HfPt2S6 (space group Pmn21) by ML-r²SCAN => isotopically pure average lattice thermal conductivity at 300 K (r2SCAN, BTE) 19.8 W/mK
ordered Mg0.25Hg0.25Cd0.5S (space group I-42m), temp. 300 K by ML-r2SCAN+rVV10 => isotope-pure lattice thermal conductivity (LTC) 2.05 W/mK
GaNaSe2 (space group I4/mcm), temperature: 300 by ML-r2SCAN+rVV10 => isotopically pure average lattice thermal conductivity at 300 K (r2SCAN, BTE) 1.64 W/mK
Al2O5 (space group C2/m), temp. 300 K by ML-r2SCAN+rVV10 => isotope-pure lattice thermal conductivity (LTC) 21.6 W/mK
NbO2Cl2 (space group C2/m), at 300 K by ML-r2SCAN+rVV10 => isotope-pure lattice thermal conductivity (LTC) 6.5 W/mK
ordered Zn0.8Cd0.2Te0.8S0.2 (space group Imm2), temp. 300 K by ML-r²SCAN => isotope-pure lattice thermal conductivity (LTC) 7.2 W/mK
ordered Ca2MgSb0.125As0.875P (space group Pmm2), temp. 300 K by ML-r²SCAN => isotope-pure lattice thermal conductivity (LTC) 2.83 W/mK
La2C3N6 (space group C2/m), temp. 300 K by ML-r²SCAN => isotope-pure lattice thermal conductivity (LTC) 5.6 W/mK
ordered Sr0.5Ca0.5SnO3 (space group Pmn21), temp. 300 K by ML-r²SCAN => isotope-pure lattice thermal conductivity (LTC) 5.1 W/mK
MgRbF3 (space group Pm-3m), temp. 300 K by ML-r²SCAN => isotope-pure lattice thermal conductivity (LTC) 6.8 W/mK
Au2Sn2Y4O11 (space group P-1), temp. 300 K by ML-r²SCAN => isotope-pure lattice thermal conductivity (LTC) 4.9 W/mK
Cu3Zn2CsF11 (space group C2), temp. 300 K by ML-r²SCAN => isotope-pure lattice thermal conductivity (LTC) 1.25 W/mK
GeP2Se4 (space group I-43m), at 300 K by ML-r2SCAN+rVV10 => isotope-pure lattice thermal conductivity (LTC) 0.92 W/mK
TcKPoO6 (space group Ima2) by ML-r²SCAN => isotopically pure average lattice thermal conductivity at 300 K (r2SCAN, BTE) 0.94 W/mK
VAl2O6 (space group Pnnm), temp. 300 K by ML-r2SCAN+U => isotope-pure lattice thermal conductivity (LTC) 9.5 W/mK
ZnSrBaTe3 (space group Pnma), temp. 300 K by ML-r2SCAN+rVV10 => isotope-pure lattice thermal conductivity (LTC) 1.02 W/mK
Zn2BeAs2 (space group I41/acd), temperature: 300 by ML-r2SCAN+rVV10 => isotopically pure average lattice thermal conductivity at 300 K (r2SCAN, BTE) 2.20 W/mK
RuPS4 (space group I41md), temp. 300 K by ML-r²SCAN => isotope-pure lattice thermal conductivity (LTC) 9.4 W/mK
Y2O2S (space group R-3m) by ML-r2SCAN+D4 => isotopically pure average lattice thermal conductivity at 300 K (r2SCAN, BTE) 17.4 W/mK
CsLi4H16Pt2Au (space group C2/c), temperature: 300 by ML-r²SCAN => isotopically pure average lattice thermal conductivity at 300 K (r2SCAN, BTE) 1.12 W/mK
V3Be3CsO11 (space group P21/m), temp. 300 K by ML-r²SCAN => isotope-pure lattice thermal conductivity (LTC) 2.48 W/mK
KAlO2 (space group R-3m) by ML-r²SCAN => isotopically pure average lattice thermal conductivity at 300 K (r2SCAN, BTE) 17.6 W/mK
Sr2SiO3I2 (space group I4/m) by ML-r²SCAN => isotopically pure average lattice thermal conductivity at 300 K (r2SCAN, BTE) 0.74 W/mK
Ba4FeRh2O9 (space group P321), at 300 K by ML-r2SCAN+U => isotope-pure lattice thermal conductivity (LTC) 2.72 W/mK
NdPdBi (space group F-43m) by ML-r2SCAN+rVV10 => isotopically pure average lattice thermal conductivity at 300 K (r2SCAN, BTE) 5.3 W/mK
FeCoLi3S4 (space group Cm), temperature: 300 by ML-r2SCAN+rVV10 => isotopically pure average lattice thermal conductivity at 300 K (r2SCAN, BTE) 6.1 W/mK
Lu2(CN2)3 (space group R-3c), at 300 K by ML-r²SCAN => isotope-pure lattice thermal conductivity (LTC) 3.3 W/mK
AgPTeO6 (space group P-31c), temp. 300 K by ML-r²SCAN => isotope-pure lattice thermal conductivity (LTC) 4.5 W/mK
FeCuY2O5 (space group P31m), temp. 300 K by ML-r2SCAN+U => isotope-pure lattice thermal conductivity (LTC) 8.4 W/mK
V7LaO19 (space group Ccce) by ML-r²SCAN => isotopically pure average lattice thermal conductivity at 300 K (r2SCAN, BTE) 1.64 W/mK
Mn2TiSe4 (space group P42/mbc) by ML-r²SCAN => isotopically pure average lattice thermal conductivity at 300 K (r2SCAN, BTE) 1.77 W/mK
Ru2Cu2AlF17 (space group P-1) by ML-r²SCAN => isotopically pure average lattice thermal conductivity at 300 K (r2SCAN, BTE) 1.98 W/mK